1. ScTiZr4 (Imm2, no. 44): ML-r2SCAN meta-GGA longitudinal sound speed 5.13 km/s
2. Bi(BF4)3 (P63/m): ML-r2SCAN meta-GGA longitudinal sound speed 3.43 km/s
3. Mo2Sn3Fe2K3S6O30 (P1, no. 1): ML-r²SCAN+U longitudinal sound speed 4.12 km/s
4. Al2Sc4Si6O21 (Fd-3m, no. 227): ML-r2SCAN meta-GGA longitudinal sound speed 10.14 km/s
5. ScMgTiIr2 (I-4m2): ML-r2SCAN meta-GGA longitudinal sound speed 4.59 km/s
6. Y2MgCu (P4/mmm): ML-r2SCAN meta-GGA longitudinal sound speed 4.45 km/s
7. YPb2 (Fd-3m): ML-r2SCAN meta-GGA longitudinal sound speed 2.91 km/s
8. InNi6Si (P4/mmm, no. 123): ML-r2SCAN meta-GGA longitudinal sound speed 5.94 km/s
9. PdMgTb (P-62m, no. 189): ML-r2SCAN meta-GGA longitudinal sound speed 3.72 km/s
10. ZrNa4N4 (I4/m, no. 87): ML-r2SCAN meta-GGA longitudinal sound speed 5.81 km/s
11. Sr3Mg3RhSi2 (P-62m): ML-r2SCAN meta-GGA longitudinal sound speed 4.72 km/s
12. Au15Hg2Al3 (Cmcm, no. 63): ML-r2SCAN meta-GGA longitudinal sound speed 3.01 km/s
13. Zr4AlSi (I422): ML-r2SCAN meta-GGA longitudinal sound speed 6.08 km/s
14. V3CeO9 (C2/m, no. 12): ML-r²SCAN+U longitudinal sound speed 5.19 km/s
15. Os3AgNi8Zn3Sc4Sr (P4mm, no. 99): ML-r2SCAN meta-GGA longitudinal sound speed 4.64 km/s
16. Ba12Y6Te2As3Rh5 (Pmm2): ML-r²SCAN+rVV10 longitudinal sound speed 3.10 km/s